These calculated values have been blurred a little, so none is exact

ferroelectric orthorhombic HfO2, Al on Hf's site next to a vacancy of O by approximate HSE06 → binding energy associated with Al_Hf(0) + v_O(+2) → Al_Hf–v_O(+2) 0.87 eV